Surrogate-model predictions

1. Cu3Au(111)–γ-LiAlO2-type LiAlO2(100) interface: ML-estimated r2SCAN+rVV10 (remark: this method failed a lab check: a work of adhesion's change between two substrates) W_sep 0.56 J/m²